Predictions of a model fitted to DFT (not first-principles results).

With ML-r2SCAN with HSE06 band edges, we obtain for Sb on Sn's site in La2SnS5 (space group Pbam) (remark: further charges may be stable) a (0/+) CTL above the VBM of 0.38 eV.
With ML-r2SCAN with HSE06 band edges, we obtain for the Sr self-interstitial (Sr_i) in Ca3Ge4N8Sr (space group P-42m, tetragonal) (remark: further charges may be stable) a (0/+) CTL above the VBM of 3.12 eV.
With ML-DD-RSH-CAM, we obtain for Zr on In's site in InP (space group P63mc) (remark: further charges may be stable) a (0/+) CTL above the VBM of 1.44 eV.
Calculations on a S dopant on a F site (S_F) in CaF2 (space group P4_2/mnm, tetragonal) with ML-DFT-HSE06 (remark: further charges may be stable) yield a (0/+) CTL above the VBM of 3.26 eV.